Estimates for ideal, clean interfaces

With ML-r2SCAN+rVV10, we obtain for the ZrRu(111) [Pm3̄m]/Hf₅Ge₃(101̄1) [P6₃/mcm] interface a work of separation of 4.39 J/m². With ML-r2SCAN+rVV10, we obtain for the PdTe(101̄0) [P6₃/mmc]/Bi₂O₂Se(103) [I4/mmm] interface (remark: this method failed a lab check: work of separation) a work of separation of 0.42 J/m².